However they are worded, all statements below give machine-learned estimates of the named method's results, not calculations or measurements. Some random noise has been added.

Surrogate r2SCAN predicts the segregation energy (dopant energy at the best interface site minus that inside the semiconductor) for Pt2Si on Si (110) with an extra palladium atom between lattice sites at the interface (remark: an idealized interface) to be -0.98 eV.
Within the surrogate r2SCAN approximation, the bulk-to-interface segregation energy for interstitial sodium at the Y2In/SiGe (100) interface (remark: an idealized interface) takes the value about -0.3 eV.
We report the surrogate HSE06 binding energy (> 0 is attractive) for neutral pair from neutral constituents for a complex of a substitutional Br impurity at the O site and a substitutional P impurity at the O site (Br_{O}–P_{O}) in rutile GeO2 (#136) as about 2.3 eV.
For Zr (0001) bonded to Ti-terminated TiB2 (0001) (aluminium diboride structure) with titanium at an areal density of 12.6 nm^-2 in between (remark: this method has passed no lab check, and failed one on pairs that react), the separation energy per unit area (after relaxation, impurity kept on the side that minimizes the energy) expected from surrogate r²SCAN+rVV10 is 4.0 J/m^2.
In the surrogate HSE06 description of the H–Ti complex (H_As–Ti_i) in B3 AlAs, the binding energy (positive if they attract) (between neutral defects) is about 2.34 eV.
The entry for the H_i defect at the interface that Si (110) forms with CoSi (remark: an idealized interface) records the surrogate r2SCAN segregation energy (final minus initial energy as the dopant leaves the semiconductor interior for the best interface site) as -0.94 eV.
In the case of the Sn (100)/Co-terminated CoSi (111) (FeSi structure) boundary decorated with boron impurities at 5.3e14 cm⁻² (remark: not checked against measurements), the relaxed work of separation from surrogate r2SCAN is about 1.3 J/m^2.
The surrogate HSE06 value of the binding energy Eb (positive = bound) for neutral defects for C on O's site next to interstitial Fe in rutile GeO2 (P42/mnm) is about 3.6 eV.
Evaluating the relaxed separation work for Rh (111) on TiO2 (101) (rutile structure) with 12.0 fluorine atoms per square nanometre trapped beneath the film (remark: this method failed a lab check: a work of adhesion's change between two substrates) with surrogate r²SCAN+rVV10 gives 1.1 J/m^2.
Surrogate r2SCAN | interstitial molybdenum placed at the YSi-on-SiGe (110) interface (remark: an idealized interface) | bulk-to-interface segregation energy | -1.5 eV
For B on Ge's site next to Na on Ge's site in zinc-blende SiGe (F-43m, an ordered alloy), we find the surrogate HSE06 complex binding energy (neutral pair from neutral constituents, energy cost of separating the pair) to be 0.8 eV.
In surrogate HSE06, the binding energy (positive if they attract) (between neutral defects) associated with the (Be_B–Mn_B) defect complex in hexagonal BN is 1.28 eV.
For a complex of an added manganese atom on top of the layer and one chromium atom adsorbed on the sheet at nearest-neighbour separation in single-layer MoS2, the surrogate HSE06 association energy (energy released on pairing, with all species neutral) is about 3.4 eV.
